Neither calculated nor measured, every value below is a machine-learned model's estimate of what the named method would find. Some random noise has been added.

The estimated HSE06 functional places the complex binding energy (neutral defects, > 0 is attractive) for Cr on Si's site next to Mg on Ge's site in zinc-blende SiGe (F-43m, an ordered alloy) at 1.2 eV.
Note that the estimated HSE06 pairing energy (positive if bound) for neutral pair from neutral constituents for the C_Si–F_Si pair in zinc blende SiGe (F-43m, alloy in an ordered configuration) is 0.9 eV.
Estimated HSE06 puts the attachment energy (one extra neutral interstitial joining a neutral cluster, positive if bound) for the vacancy-dopant cluster N2V in diamond-cubic Ge (Fd-3m) with chromium at an interstitial site attached at about 3.5 eV.
The association energy (neutral pair from neutral constituents, isolated defects minus complex) obtained with estimated HSE06 for a pair made of a substitutional As impurity at the Si site and a substitutional In impurity at the Ge site in zinc-blende Si0.5Ge0.5 (ordered alloy structure) is about 1.4 eV.
The estimated HSE06 number for the interstitial-to-cluster binding energy of a vacant site bordered by one Zn in substitutional positions in diamond cubic Si (Fd$\bar{3}$m, no. 227) with interstitial sulfur attached (remark: all defects neutral) is 5.4 eV.
The estimated HSE06 result for the pair binding energy (positive if bound) for neutral pair from neutral constituents of interstitial C next to interstitial Cl in diamond-cubic Ge (Fd-3m) is about 0.79 eV.
The estimated HSE06 value of the trap binding energy (last interstitial only, all species neutral, positive if trapped) for an interstitial zirconium atom held at the dopant-decorated vacancy Mg3V in diamond cubic Si (Fd-3m) is 2.3 eV.
Entry for the silver interstitial held at the Si4V complex in diamond-cubic germanium (Fd-3m): estimated HSE06 capture energy (drop in energy on adding one neutral interstitial to the neutral cluster) = about 3.83 eV.
According to estimated HSE06, the incremental interstitial binding energy for gold at an interstitial site held at a dopant-vacancy complex of composition SiV in diamond-cubic Ge (Fd-3m) (remark: all defects neutral) equals about 5.0 eV.
For diamond cubic Si containing a single chlorine interstitial attached to a cluster of one Bi substituted next to a vacancy, the estimated HSE06 interstitial trapping energy (energy before capture minus energy after, neutral charge states throughout) is 3.0 eV.
The estimated HSE06 prediction for the incremental binding energy (separate cluster and interstitial minus the combined complex, all neutral) of interstitial manganese held at a complex of one vacancy and four Zn on adjoining lattice sites in diamond cubic silicon (Fd-3m, no. 227) is 1.8 eV.
Checked the estimated HSE06 association energy for neutral defects (isolated defects minus complex) for a defect pair of a Zn-for-Ge substitution and an Y-for-Ge substitution in zinc blende SiGe (an ordered alloy) and got 1.1 eV.
If you need the interstitial trapping energy for the defect in diamond cubic Si (Fd-3m) made by adding the S_i defect to a vacancy whose nearest neighbours include three C (remark: all defects neutral), estimated HSE06 gives 4.0 eV.
